Machine-learning estimates, not calculations

We ran estimated r2SCAN+rVV10 on LaCrO3(100)/SrMnO3(110) and found that its work of separation is 2.97 J/m².
We ran estimated r2SCAN+rVV10 on ThRh3(100)/ZnGeAs2(100) (remark: this method failed a lab check: work of separation) and found that its work of separation is 3.4 J/m².
When Mo3Ge(100)/Mo5Ge3(100) is calculated with estimated r2SCAN+rVV10, the work of separation is 3.46 J/m².
We ran estimated r2SCAN+rVV10 on La(111) in contact with MoSi2(001) (molybdenum disilicide type) (remark: this method has passed no lab check, and failed one on pairs that react) and found that its work of separation is 3.33 J/m².
We ran estimated r2SCAN+rVV10 on Im-3m Fe(100) on I4/mmm Bi2O2Te(101) (remark: this method failed a lab check: work of separation) and found that its work of separation is 1.62 J/m².
We ran estimated r2SCAN+rVV10 on Fe(110) in contact with V-terminated V3Si(111) (A15 type) (remark: this method has passed no lab check, and failed one on pairs that react) and found that its work of separation is 4.95 J/m².
When Tc(10-10)/Mo2B(001) is calculated with estimated r2SCAN+rVV10, the work of separation is 5.5 J/m².
When Pt(110)/InGaZnO4(11-20) is calculated with estimated r2SCAN+rVV10 (remark: this method failed a lab check: work of separation), the work of separation is 2.08 J/m².
We ran estimated r2SCAN+rVV10 on PtCoO2(0001)/BaO2(110) (remark: this method failed a lab check: work of separation) and found that its work of separation is 1.88 J/m².
When Cmcm TaB(111) on I4/mmm Pa(110) is calculated with estimated r2SCAN+rVV10, the work of separation is 4.34 J/m².
When Cu(001) in contact with Ta3N5(011) (pseudobrookite type) is calculated with estimated r2SCAN+rVV10 (remark: this method failed its lab check), the work of separation is 1.52 J/m².
We ran estimated r2SCAN+rVV10 on CaCl2(110)/RbYS2(10-14) and found that its work of separation is 0.58 J/m².
When Fe(110) in contact with Sr-terminated SrVO3(001) (cubic perovskite type) is calculated with estimated r2SCAN+rVV10 (remark: this method has passed no lab check, and failed one on pairs that react), the work of separation is 1.21 J/m².
We ran estimated r2SCAN+rVV10 on TmMg(100)/Pd3B(001) and found that its work of separation is 3.72 J/m².
We ran estimated r2SCAN+rVV10 on CoSi(110)/Na(110) and found that its work of separation is 1.52 J/m².
When GaF3(0001)/trigonal SiO2(10-10) is calculated with estimated r2SCAN+rVV10, the work of separation is 1.98 J/m².